ML-DFT (r2SCAN) gives Ag2 Hg1 S2 Se2 Si1 (C2) a C13 of 39 GPa.
ML-r2SCAN+rVV10 gives Se3 Sn1 Ti1 (Pnma) a hole effective mass along [001] of 1.47 m0.